Neural-network predictions for possibly hypothetical materials

SnMgP [P4/nmm] / ML-DFT-r2SCAN / reflectance (633 nm): 40 %
Rb2Tl4Cu3Re3O12 [Cm] / ML-DFT-HSE06 / predicted least direct gap with spin-orbit coupling: 2.3 eV
F-43m SiC(110) on P-3c1 Mg4Nb2O9(0001) / ML-r2SCAN+rVV10 / shortest distance across: 1.8 Å
KYW2O8 [C2/c] / ML-DFT-r2SCAN / vibrational free energy (50 K): 69 meV/atom